ML estimates for possibly hypothetical materials (not calculations):

Si19Te8 (R3c), Al on Si's site, in the growth that favours it most by ML-r²SCAN with HSE06 band edges (remark: further charges may be stable) => formation energy with Fermi level in mid gap 0.64 eV
Zn2SnO4 (zinc orthostannate) (Cmmm), platinum replacing tin, in the growth that favours it most by ML-r²SCAN with HSE06 band edges (remark: further charges may be stable) => formation energy with Fermi level in mid gap 0.57 eV
Hf3TiO8 (P-1), Hf vacancy, in the growth that favours it most by ML-r²SCAN with HSE06 band edges (remark: further charges may be stable) => formation energy with Fermi level in mid gap 4.02 eV
Ca5Ag2N4 (P4/ncc), oxygen replacing nitrogen, in the growth that favours it most by ML-r²SCAN with HSE06 band edges (remark: further charges may be stable) => formation energy with Fermi level in mid gap 0.60 eV
RaEuTeSe (Immm), carbon at an interstitial site, in the growth that favours it most by ML-r²SCAN with HSE06 band edges (remark: further charges may be stable) => formation energy with Fermi level in mid gap 3.73 eV
BiPS4 (bismuth thiophosphate) (Ibca), nitrogen replacing sulfur, in the growth that favours it most by ML-r²SCAN+rVV10 with HSE06 band edges (remark: further charges may be stable) => formation energy with Fermi level in mid gap 2.01 eV
YAM (yttrium aluminum monoclinic), fluorine replacing oxygen, in the growth that favours it most by ML-r²SCAN with HSE06 band edges (remark: further charges may be stable) => formation energy with Fermi level in mid gap -1.17 eV
BP (P63mc), Be on B's site, in the growth that favours it most by ML-r²SCAN with HSE06 band edges (remark: further charges may be stable) => formation energy with Fermi level in mid gap 0.53 eV
GaAl7N8 (Cm), erbium replacing gallium, in the growth that favours it most by ML-r²SCAN with HSE06 band edges (remark: further charges may be stable) => formation energy with Fermi level in mid gap 1.86 eV
Cd3ZnSe4 (P-43m), hafnium replacing cadmium, in the growth that favours it most by ML-r²SCAN+rVV10 with HSE06 band edges (remark: further charges may be stable) => formation energy with Fermi level in mid gap 0.66 eV
Bi3Al5O12 (Ia-3d), lead replacing bismuth, in the growth that favours it most by ML-r²SCAN with HSE06 band edges (remark: further charges may be stable) => formation energy with Fermi level in mid gap -0.13 eV
Cs3TlBr4 (P2/c), cesium vacancy defect, in the growth that favours it most by ML-r²SCAN+rVV10 with HSE06 band edges (remark: further charges may be stable) => formation energy with Fermi level in mid gap 0.17 eV
GeSnS4 (I-4), sulfur on the germanium site, in the growth that favours it most by ML-r²SCAN with HSE06 band edges (remark: further charges may be stable) => formation energy with Fermi level in mid gap 2.12 eV
BeCdSi2P4 (I-42m), Be vacancy, in the growth that favours it most by ML-r²SCAN with HSE06 band edges (remark: further charges may be stable) => formation energy with Fermi level in mid gap 1.70 eV
ScAl3N4 (Cm), Zr on Sc's site, in the growth that favours it most by ML-r²SCAN with HSE06 band edges (remark: further charges may be stable) => formation energy with Fermi level in mid gap 0.17 eV
Mn3GeO8 (Immm), nickel at an interstitial site by an ML model of the study of a defect (r²SCAN, against HSE06's band edges) (remark: further charges may be stable) => defect's formation energy in mid-gap, under the growth that favours it 1.42 eV